| crystal | symmetry | system | method | remark | formation energy with Fermi level at valence band top (charge +1) [eV] |
|---|---|---|---|---|---|
| FeMgO6SrY | No. 7 | yttrium-on-strontium antisite (Y_Sr), in the growth limit that most favours this defect | ML-r2SCAN with HSE06 band edges | further charges may be stable | -1.70 |
| chalcopyrite AgGaTe2 | - | silver self-interstitial (Ag_i), in the growth limit that most favours this defect | ML-r2SCAN with HSE06 band edges | further charges may be stable | 0.43 |
| Ba2Hf3O8 | No. 12 | substitutional cobalt on the hafnium site (Co_Hf), in the growth limit that most favours this defect | ML-r2SCAN with HSE06 band edges | further charges may be stable | 0.83 |
| AgBaSe3Y | No. 63 | substitutional fluorine on the selenium site (F_Se), in the growth limit that most favours this defect | ML-r2SCAN+rVV10 with HSE06 band edges | further charges may be stable | 0.71 |
| AgGaMg2Te4 | No. 31 | silver-on-magnesium antisite (Ag_Mg), in the growth limit that most favours this defect | ML-r2SCAN with HSE06 band edges | further charges may be stable | 0.89 |
| GePtSe | No. 29 | substitutional nitrogen on the selenium site (N_Se), in the growth limit that most favours this defect | ML-r2SCAN with HSE06 band edges | further charges may be stable | 4.00 |
| MgSnSb2 | I-42d | In on Sn's site, in the growth that favours it most | ML-r2SCAN+rVV10 with HSE06 band edges | further charges may be stable | 1.23 |
| Bi3Mg3Y | No. 148 | bismuth-site vacancy (V_Bi), in the growth limit that most favours this defect | ML-r2SCAN+rVV10 with HSE06 band edges | further charges may be stable | 1.60 |
| SmCrO4Cl | C2/m | Cl on Cr's site, in the growth that favours it most | ML-r2SCAN with HSE06 band edges | further charges may be stable | 3.54 |
| CuHg2InS4 | No. 31 | substitutional zinc on the copper site (Zn_Cu), in the growth limit that most favours this defect | ML-r2SCAN with HSE06 band edges | further charges may be stable | -0.52 |
| Ag2AlInSe4 | No. 82 | substitutional nitrogen on the selenium site (N_Se), in the growth limit that most favours this defect | ML-r2SCAN+rVV10 with HSE06 band edges | further charges may be stable | 4.12 |
| OSe5 | No. 5 | substitutional fluorine on the selenium site (F_Se), in the growth limit that most favours this defect | ML-r2SCAN+rVV10 with HSE06 band edges | further charges may be stable | 0.63 |
| Ba2Ga2MgP4 | No. 12 | substitutional tin on the gallium site (Sn_Ga), in the growth limit that most favours this defect | ML-r2SCAN with HSE06 band edges | further charges may be stable | -0.09 |
| LiP | P212121 | S on P's site, in the growth that favours it most | ML-r2SCAN with HSE06 band edges | further charges may be stable | 1.38 |
| FeRuSiTi | No. 216 | substitutional boron on the silicon site (B_Si), in the growth limit that most favours this defect | ML-r2SCAN with HSE06 band edges | further charges may be stable | 3.38 |
| GeS4Sc2 | No. 12 | scandium-on-germanium antisite (Sc_Ge), in the growth limit that most favours this defect | ML-r2SCAN+rVV10 with HSE06 band edges | further charges may be stable | -0.59 |